Estimates for ideal, clean interfaces

With estimated r2SCAN+rVV10, we obtain for trigonal Ta2C(01-11) on top of CsCl-type PrCd(110) a work of separation of 2.47 J/m².
Calculations on rhombohedral PdCoO2(01-12) on top of orthorhombic RuGa2(010) with estimated r2SCAN+rVV10 (remark: this method failed a lab check: work of separation) yield a work of separation of 1.98 J/m².
Calculations on P4/mmm PdHg(110) on P3121 BaZnO2(10-10) with estimated r2SCAN+rVV10 (remark: this method failed a lab check: work of separation) yield a work of separation of 0.95 J/m².
With estimated r2SCAN+rVV10, we obtain for cubic Li2Te(111) on top of orthorhombic BaH2(001) a work of separation of 0.62 J/m².